Calculated results with some random noise added

Task: estimate the approximate HSE06 result for the F_O-N_O associate in alpha-quartz GeO2 (remark: F_O–N_O(0) has rearranged away from the named sites).
Answer: pair binding energy ((F_O-N_O)× from F_O• + N_O′, > 0 is attractive) 2.79 eV

Task: estimate the approximate HSE06 result for F on O's site next to Y on Al's site in alpha-Al2O3 (space group R-3c).
Answer: pair binding energy (neutral pair from neutral constituents, > 0 is attractive) 0.89 eV

Task: estimate the approximate HSE06 result for the As_Si-Mg_Si associate in 4H-SiC.
Answer: pair binding energy (E_F = E_v + E_g/2, > 0 is attractive) 0.75 eV

Q: What does approximate HSE06 give for the C_N-H_i associate in orthorhombic Si2N2O (space group Cmc21, No. 36) (remark: C_N–H_i(-2) is lower with its parts further apart)?
A: The pair binding energy ((C_N-H_i)′′ from C_N′ + H_i′, > 0 is attractive) is -1.22 eV.

Q: What does approximate HSE06 give for the B_Al-Si_Al associate in wurtzite AlN (space group P63mc, No. 186)?
A: The pair binding energy ((B_Al-Si_Al)′ from B_Al× + Si_Al′, > 0 is attractive) is 1.13 eV.

Task: estimate the approximate HSE06 result for Ba on Hf's site next to interstitial F in monoclinic HfO2 (space group P21/c) (remark: Ba_Hf–F_i can rearrange into a lower defect; the host may rearrange around Ba_Hf(+1); a lower state of Ba_Hf(+1) may be missing; F_i(+1) can rearrange into a lower defect; F_i can rearrange into a lower defect).
Answer: pair binding energy (Fermi level at the host's own trapped hole's level, > 0 is attractive) 0.41 eV

Task: estimate the approximate HSE06 result for the Al_Zn-V_Zn associate in wurtzite ZnO (space group P63mc, No. 186).
Answer: pair binding energy ((Al_Zn-V_Zn)× from Al_Zn• + V_Zn′, > 0 is attractive) 1.03 eV

Q: What does approximate HSE06 give for the Al_Zr-La_Zr associate in monoclinic ZrHfO4 (space group Pc, No. 7) (an ordered alloy) (remark: the host may rearrange around Al_Zr–La_Zr(0))?
A: The pair binding energy ((Al_Zr-La_Zr)× from Al_Zr× + La_Zr×, > 0 is attractive) is 1.92 eV.

Q: What does approximate HSE06 give for the Zn_Si-F_i associate in diamond cubic Si (space group Fd-3m, No. 227)?
A: The pair binding energy ((Zn_Si-F_i)× from Zn_Si′ + F_i•, > 0 is attractive) is 1.09 eV.

Task: estimate the approximate HSE06 result for F on O's site next to S on O's site in β-Ga2O3 (space group C2/m).
Answer: pair binding energy ((F_O-S_O)••• from F_O• + S_O••, > 0 is attractive) -0.62 eV

Task: estimate the approximate HSE06 result for the H_i-O_i associate in β-Si3N4 (remark: the host may rearrange around O_i(-2)).
Answer: pair binding energy (n-type limit, E_F = E_c, > 0 is attractive) -0.74 eV

Task: estimate the approximate HSE06 result for the Si_Ga-V_Ga associate in zinc blende GaP (remark: Si_Ga–v_Ga can rearrange into a lower defect; v_Ga can rearrange into a lower defect).
Answer: pair binding energy (neutral pair from neutral constituents, > 0 is attractive) 2.3 eV

Q: What does approximate HSE06 give for the Al_La-Y_La associate in A-La2O3 (remark: the host may rearrange around Al_La–Y_La(+1))?
A: The pair binding energy ((Al_La-Y_La)• from Al_La• + Y_La×, > 0 is attractive) is 0.42 eV.

Task: estimate the approximate HSE06 result for the Al_Sc-Mg_Sc associate in cubic Sc2O3 (space group Ia-3, No. 206).
Answer: pair binding energy (n-type limit, E_F = E_c, > 0 is attractive) -0.27 eV

Q: What does approximate HSE06 give for the Ti_Zr-Y_Zr associate in monoclinic ZrO2 (space group P21/c, No. 14)?
A: The pair binding energy ((Ti_Zr-Y_Zr)× from Ti_Zr× + Y_Zr×, > 0 is attractive) is -0.1 eV.

Task: estimate the approximate HSE06 result for Ge on In's site next to Zn on In's site in bixbyite In2O3 (space group Ia-3).
Answer: pair binding energy ((Ge_In-Zn_In)× from Ge_In• + Zn_In′, > 0 is attractive) 0.34 eV